Estimated by a model fitted to DFT

monoclinic HfO2, pair made of a carbon substitutional on hafnium and a calcium substitutional on hafnium (C(Hf)–Ca(Hf)) by ML-estimated HSE06 hybrid DFT (remark: shallow levels aren't counted) -> transition level above valence band (-4/-6) 5.5 eV
Ge-I, pair made of a substitutional tellurium dopant and a nitrogen interstitial (Te(Ge)–N(i)) by ML-predicted HSE06 hybrid DFT -> binding energy (positive if they attract) (Te_Ge(+2) + N_i(-1) → Te_Ge–N_i(+1)) 1.09 eV
diamond cubic Si, pair made of a substitutional palladium dopant and a substitutional sulfur dopant (Pd(Si)–S(Si)) by ML-HSE06 hybrid DFT -> binding energy (positive if they attract) (Pd_Si(0) + S_Si(+2) → Pd_Si–S_Si(+2)) 1.24 eV
beta-Si3N4 (P63/m), Al on Si's site next to interstitial Li by estimated HSE06 hybrid DFT (remark: shallow levels aren't counted) -> transition level above valence band (0/-2) 5.25 eV
YF3 (#62), migration of the palladium interstitial, orthorhombic, q = 0 by surrogate r2SCAN meta-GGA -> migration barrier 0.8 eV
GaSb (F-43m), La migration by the interstitial mechanism, zinc-blende, charge +3 by ML-estimated r2SCAN meta-GGA -> migration barrier 1.28 eV
zinc blende CdTe, pair made of an aluminum substitutional on cadmium and a copper substitutional on cadmium (Al(Cd)–Cu(Cd)) by ML-HSE06 hybrid DFT -> binding energy (positive if they attract) (Fermi level at the valence band's top) 0.11 eV
wurtzite ZnO, pair made of a tin substitutional on zinc and a lithium interstitial (Sn(Zn)–Li(i)) by estimated HSE06 hybrid DFT (remark: shallow levels aren't counted) -> transition level above valence band (+3/+1) 1.92 eV
alpha-quartz SiO2, pair made of a silicon vacancy defect and a nitrogen interstitial (Vac(Si)–N(i)) by ML-HSE06 hybrid DFT (remark: shallow levels aren't counted) -> transition level above valence band (-2/-3) 5.75 eV
sapphire (Al2O3), pair made of an antimony substitutional on aluminum and a silicon substitutional on aluminum (Sb(Al)–Si(Al)) by ML-predicted HSE06 hybrid DFT (remark: shallow levels aren't counted) -> transition level above valence band (+3/+1) 4.09 eV
2H-MoS2 (P63/mmc), Se on S's site next to Te on S's site by ML-HSE06 hybrid DFT -> binding energy (positive if they attract) (Se_S(0) + Te_S(0) → Se_S–Te_S(0)) -0.11 eV
ZrSiO4 (#141), migration of the sulfur interstitial, zircon-type, q = 0 by ML-predicted r2SCAN meta-GGA -> migration barrier 0.49 eV
bixbyite In2O3 (#206), pair made of a carbon substitutional on oxygen and a cadmium substitutional on indium (C(O)–Cd(In)) by ML-estimated HSE06 hybrid DFT (remark: shallow levels aren't counted) -> transition level above valence band (+5/+3) 1.87 eV
AlAs (#216), arsenic-vacancy-assisted migration of arsenic-site iodine, zinc-blende, q = +3 by estimated r2SCAN meta-GGA -> migration barrier 2.62 eV
cassiterite (SnO2), pair made of an aluminum substitutional on tin and an iron interstitial (Al(Sn)–Fe(i)) by ML-estimated HSE06 hybrid DFT -> binding energy (positive if they attract) (between neutral defects) 2.94 eV
2H-WSe2, pair made of a silver substitutional on tungsten and a chlorine substitutional on selenium (Ag(W)–Cl(Se)) by ML-HSE06 hybrid DFT (remark: shallow levels aren't counted) -> transition level above valence band (0/-1) 0.56 eV
anatase TiO2 (#141), pair made of a hafnium substitutional on titanium and a phosphorus substitutional on titanium (Hf(Ti)–P(Ti)) by surrogate HSE06 hybrid DFT (remark: shallow levels aren't counted) -> transition level above valence band (+1/-1) 3.62 eV
Si2N2O (#36), pair made of an yttrium substitutional on silicon and a hydrogen interstitial (Y(Si)–H(i)) by ML-estimated HSE06 hybrid DFT -> binding energy (positive if they attract) (Fermi level at the valence band's top) 0.6 eV
monoclinic Ga2O3, pair made of an oxygen vacancy defect and the gallium self-interstitial (Vac(O)–Ga(i)) by ML-HSE06 hybrid DFT (remark: shallow levels aren't counted) -> transition level above valence band (+5/+3) 1.47 eV
YOF (R-3m), W migration by the interstitial mechanism, rhombohedral, charge +6 by estimated r2SCAN meta-GGA -> migration barrier 2.49 eV
wurtzite AlN, pair made of an arsenic substitutional on nitrogen and a germanium substitutional on aluminum (As(N)–Ge(Al)) by estimated HSE06 hybrid DFT (remark: shallow levels aren't counted) -> transition level above valence band (+1/-1) 4.53 eV
4H-SiC (P63mc), Lu on Si's site next to Ti on C's site by estimated HSE06 hybrid DFT -> binding energy (positive if they attract) (between neutral defects) 1.35 eV
cubic Sc2O3 (Ia-3), Cl on O's site next to interstitial H by ML-predicted HSE06 hybrid DFT -> binding energy (positive if they attract) (between neutral defects) 3.56 eV
zircon-type HfSiO4, pair made of a boron substitutional on hafnium and a hydrogen interstitial (B(Hf)–H(i)) by ML-predicted HSE06 hybrid DFT (remark: shallow levels aren't counted) -> transition level below conduction band (-2/-4) 0.43 eV